{"compound": "Ba2LaPaAs4", "space_group": "P2/m", "method": "ML-HSE06", "predicted minimum direct band gap with spin-orbit coupling [eV]": 0.53}